At the ML-r2SCAN with HSE06's shift level, non-crystalline Sc20.4Al19.6O60 (remark: a learned potential made the glass; this method failed a lab check) shows a predicted E_Tauc of 5.7 eV.